Machine-learning estimates, not calculations

Formula  Method  Remark  Work of separation [J/m²]
Y(0001) bonded to Li2O(111)  surrogate r2SCAN+rVV10  this method failed a lab check: a work of adhesion's change between two substrates  0.58
orthorhombic InS(100) covered by cubic RbGeI3(100)  surrogate r2SCAN+rVV10  -  0.2
Pnma NdScO3(001) on R-3m Ba3Nb2O8(01-12)  surrogate r2SCAN+rVV10  -  1.41
tetragonal VNi3(112) covered by α2-Ti3Al(0001)  surrogate r2SCAN+rVV10  -  4.89
fcc Cu(111) covered by tetragonal Ni3P(101)  surrogate r2SCAN+rVV10  -  3.23
Sn(100) bonded to Ru-terminated RuSi(111)  surrogate r2SCAN+rVV10  this method has passed no lab check, and failed one on pairs that react  2.59
P63/mmc ScTe(10-10) on P6222 NbSi2(10-11)  surrogate r2SCAN+rVV10  -  1.11
face-centered cubic Ag(110) covered by tetragonal CuAl2(101)  surrogate r2SCAN+rVV10  -  2.04
rock-salt LiF(100) covered by tetragonal BaSrTi2O6(110) [perovskite (100)]  surrogate r2SCAN+rVV10  -  1.33
hexagonal WS2(0001) covered by Cu3Au-type PaIr3(111)  surrogate r2SCAN+rVV10  this method failed a lab check: work of separation  1.22
orthorhombic Cu2SnTe3(101) covered by body-centered tetragonal In(101)  surrogate r2SCAN+rVV10  -  0.73
rhombohedral GaF3(10-14) covered by orthorhombic V6Si5(010)  surrogate r2SCAN+rVV10  this method failed a lab check: work of separation  1.93
hexagonal WN(10-10) covered by tetragonal V3B2(100)  surrogate r2SCAN+rVV10  -  4.27
orthorhombic Zr2Se(010) covered by hexagonal Ru7B3(0001)  surrogate r2SCAN+rVV10  -  4.37
tetragonal GeO2(100) covered by orthorhombic Cu3Sn(100)  surrogate r2SCAN+rVV10  this method failed a lab check: work of separation  0.41
I4/mmm NbPd3(101) on P6/mmm LaCu2(10-11)  surrogate r2SCAN+rVV10  -  3.1
CuPd(110) bonded to NaTaO3(120)  surrogate r2SCAN+rVV10  this method failed a lab check: a work of adhesion's change between two substrates  0.78
tetragonal TiAlN2(001) [rock salt (100)] covered by hexagonal ZrB2(10-11)  surrogate r2SCAN+rVV10  -  2.93
Cd(0001) bonded to MgF2(110)  surrogate r2SCAN+rVV10  this method failed a lab check: a work of adhesion's change between two substrates  0.35
Pm-3n V3Si(110) on Pm-3m BaNbO3(110)  surrogate r2SCAN+rVV10  -  2.68
cubic BaO(100) covered by cubic CdTe(110)  surrogate r2SCAN+rVV10  -  0.43
skutterudite IrAs3(110) covered by cubic Ir3Ge7(110)  surrogate r2SCAN+rVV10  this method failed a lab check: work of separation  2.33
trigonal La2O2S(0001) covered by tetragonal Ba2Nb5O9(001)  surrogate r2SCAN+rVV10  this method failed a lab check: work of separation  1.03
orthorhombic Nb3B4(001) covered by CsCl-type PrHg(111)  surrogate r2SCAN+rVV10  -  2.79
monoclinic Ag2SiS3(10-1) covered by hexagonal MoS2(0001)  surrogate r2SCAN+rVV10  -  0.22
Fm-3m Co(100) on Pnma YCuS2(001)  surrogate r2SCAN+rVV10  this method failed a lab check: work of separation  1.61
P-3m1 Ta2C(0001) on P63/mmc Ti2GaN(0001)  surrogate r2SCAN+rVV10  -  6.12
tetragonal Ti4O5(101) covered by hexagonal Ti3Se4(10-10)  surrogate r2SCAN+rVV10  -  2.2
orthorhombic NiSi(001) covered by hexagonal Mo2GaC(10-12)  surrogate r2SCAN+rVV10  -  3.02
P6/mmm TiB2(0001) on P42/mnm CoF2(100)  surrogate r2SCAN+rVV10  this method failed a lab check: work of separation  3.46
cubic TiPtGe(100) covered by cubic CdS(110)  surrogate r2SCAN+rVV10  -  1.37
monoclinic Nb2O5(100) covered by orthorhombic CaCl2(110)  surrogate r2SCAN+rVV10  -  0.55